Rough figures, taken from calculations and perturbed at random

wurtzite GaN, 1NN complex of the Ca_Ga substitutional defect with a vacancy left by a missing Ga atom by approximate HSE06 (remark: Ca_Ga–v_Ga(+1) can rearrange into a lower defect; the host may rearrange around Ca_Ga–v_Ga(+1); the host may rearrange around Ca_Ga–v_Ga(0); Ca_Ga–v_Ga can rearrange into a lower defect) → +1/0 level, VBM-referenced 0.82 eV